# Properties predicted by machine learning (not calculations)

Compound, Space group, Theory, "Absorption cross section per particle volume (C_abs/V) for a small sphere immersed in water, 700 to 1350 nm [μm²/μm³]"
MnFe6Si9B2, #42, ML-r²SCAN, 3.4
BaLa2AlZn3Cu3, P63/mmc, ML-r²SCAN, 4.6
MgPtCu4, R3m, ML-r²SCAN, 4.0
Pb4Ge2O, #139, ML-r²SCAN, 3.9
MgZr2Au2, P4/mbm, ML-r²SCAN, 4.8
TaCo3SiGe9, Pmn21, ML-r²SCAN, 3.0
La4ZnAu2, C2/m, ML-r²SCAN, 4.4
La4CuAu2Sb8, #121, ML-r2SCAN+rVV10, 7.8